Within an ML model of the study of adsorption in HSE06 (starting from r2SCAN's structures), the (102) facet of triclinic Ir3(SO4)4·14H2O (P-1) is found to have a fluorine adsorption energy calculated with the HSE06 hybrid functional of 0.35 eV.